Q: What does ML-r²SCAN+U give for rhombohedral K2Mn(SO3)2 (R-3m, No. 166)?
A: The E_f is -1.9 eV per atom.

Task: estimate the ML-r²SCAN result for the (11-20) surface of Ba3LuIr2O9 (P63/mmc).
Answer: surface formation energy 1.2 J m⁻²

Q: What does ML-r²SCAN+rVV10 give for amorphous Hf96Nb4 oxide (remark: a learned potential made the glass)?
A: The material density is 9.3 g cm⁻³.

Task: estimate the ML-HSE06+SOC result for the Al0.25Ga0.75P0.3125Sb0.6875/InGaAs (37.5% In) heterojunction on InP(001) (remark: this method failed a lab check).
Answer: hole barrier from Al0.25Ga0.75P0.3125Sb0.6875 into In0.375Ga0.625As 0.3 eV

Task: estimate the ML-HSE06+SOC result for the InGaN (6.25% In)/In0.125Al0.5625Ga0.3125N heterojunction on Al0.875Ga0.125N(0001) (remark: this method failed a lab check).
Answer: electron barrier from In0.0625Ga0.9375N into In0.125Al0.5625Ga0.3125N 0.4 eV

Q: What does ML-r²SCAN+rVV10 with HSE06 band edges give for chromium on the gallium site in monoclinic Sr2GaSiP (P2_1/m, No. 11) (remark: further charges may be stable)?
A: The ε(0/-) − E_v is 0.3 eV.

Q: What does ML-r²SCAN+rVV10 give for monoclinic H14C3N4O3F8 (P2_1, No. 4)?
A: The conduction-band effective mass is 2.5 mₑ.

Task: estimate the ML-r²SCAN result for monoclinic Ba3Sc2N4 (C2/c, No. 15).
Answer: static k value 27